A15 Nb$_3$Au (100)/hexagonal NbAu$_2$ (10$\bar{1}$0) junction / ML-r²SCAN+rVV10 (remark: this method failed a lab check) / separation work 4.92 J m-2
Ga$_6$S$_3$Sn$_4$Sr$_3$Te$_{13}$ (P$\bar{1}$, triclinic) / ML-r2SCAN meta-GGA / predicted band gap E$_g$ 1.29 eV
ErGdP$_4$Sm$_2$ (P2/m, monoclinic), Er and Gd on each other's sites, charge: 0 / ML-r2SCAN meta-GGA / E$_f$ (close antisite pair) 0.01 eV
1L ZrNCl contacted by Cr (110) / ML-r²SCAN+rVV10 with HSE06 band edges (remark: this method failed a lab check) / Schottky barrier to the conduction band -0.08 eV